# A fitted model's guesses for real and hypothetical materials (not simulated directly)

crystal & symmetry & system & functional & remark & result \\
\hline
Cs3RbTe2 & P-4m2 & (112) surface & ML-r²SCAN+rVV10 & - & ionization potential (IP) 3.09 eV \\
LaMg (110) surface & Pm3̄m, #221 & - & ML-RPBE & - & hydrogen adsorption energy calculated with the RPBE functional -0.70 eV \\
Ni₃Sn₄(201̄) contact on hexagonal MoS₂(0001) & - & - & ML-r²SCAN+rVV10 with HSE06 band edges & this method failed a lab check & Schottky barrier to the conduction band 0.51 eV \\
LaYTi₂Cl₂O₆ & C2/c, #15 & - & ML-r²SCAN & - & m_e* 3.7 mₑ \\